Surrogate-model predictions

Calculations on a strontium substitutional on gallium next to a carbon substitutional on arsenic in gallium arsenide (GaAs) with ML-HSE06 yield a pair binding energy (> 0 is attractive) for $\mathrm{C_{As}}$[-1] + $\mathrm{Sr_{Ga}}$[-1] -> ($\mathrm{C_{As}}$-$\mathrm{Sr_{Ga}}$)[-2] of 0.03 eV.

With surrogate HSE06, we obtain for Sr on Si's site next to Sr on Si's site in beta-Si3N4 [P63/m] a pair binding energy (> 0 is attractive) for $\mathrm{Sr_{Si}}$[-1] + $\mathrm{Sr_{Si}}$[0] -> ($\mathrm{Sr_{Si}}$-$\mathrm{Sr_{Si}}$)[-1] of 1.63 eV.